Estimated by a model fitted to DFT

We ran ML-r2SCAN+rVV10 on cubic RhSi(110) covered by cubic Pd(100) and found that its W_sep is 3.87 J m⁻². We ran ML-r2SCAN+rVV10 on Pmmn Cu3Sn(100) on P-3m1 SrMg2Sb2(0001) (remark: this method failed a lab check: work of separation) and found that its W_sep is 0.95 J m⁻². We ran ML-r2SCAN+rVV10 on cubic NdMg2(111) covered by tetragonal Sn(110) and found that its W_sep is 2.14 J m⁻². When P4/mmm CoPt(101) on P21/c Pd7Se2(100) is calculated with ML-r2SCAN+rVV10, the W_sep is 2.75 J m⁻². We ran ML-r2SCAN+rVV10 on Fd-3m ZnAl2O4(110) on Fm-3m PbS(110) and found that its W_sep is 0.92 J m⁻². We ran ML-r2SCAN+rVV10 on Fm-3m Co(100) on Pm-3n W(110) and found that its W_sep is 5.08 J m⁻². When Pm-3m LaSn3(100) on Cmcm V2B3(010) is calculated with ML-r2SCAN+rVV10, the W_sep is 3.26 J m⁻². When P6/mmm BaAg5(0001) on P6/mmm FeSn(10-10) is calculated with ML-r2SCAN+rVV10, the W_sep is 1.79 J m⁻². We ran ML-r2SCAN+rVV10 on P63mc Ru7B3(0001) on R-3m RbSmS2(0001) (remark: this method failed a lab check: work of separation) and found that its W_sep is 0.57 J m⁻². When tetragonal SnO(001) covered by orthorhombic NiSb2(010) is calculated with ML-r2SCAN+rVV10 (remark: this method failed a lab check: work of separation), the W_sep is 0.44 J m⁻². We ran ML-r2SCAN+rVV10 on tetragonal NbAs(001) covered by cubic Ba3SnO(100) and found that its W_sep is 2.11 J m⁻². When trigonal CaMg2N2(0001) covered by hexagonal Os(0001) is calculated with ML-r2SCAN+rVV10 (remark: this method failed a lab check: work of separation), the W_sep is 1.59 J m⁻². When cubic AgBr(100) covered by cubic IrP3(100) is calculated with ML-r2SCAN+rVV10, the W_sep is 0.68 J m⁻². When P-3m1 NiTe2(0001) on R-3m La2GeI2(0001) is calculated with ML-r2SCAN+rVV10 (remark: this method failed a lab check: work of separation), the W_sep is 0.24 J m⁻². We ran ML-r2SCAN+rVV10 on cubic MgAg(100) covered by cubic NbO(100) and found that its W_sep is 2.15 J m⁻². We ran ML-r2SCAN+rVV10 on Im-3m Ta(111) on Pm-3m MgAg(110) and found that its W_sep is 2.84 J m⁻².